ZnGa2Sn3O7 (space group P1)
functional: ML-r2SCAN meta-GGA
hole effective mass: 1.6 m_e

CaCo4MgO8 (space group C2)
functional: ML-r2SCAN+U
hole effective mass: 5 m_e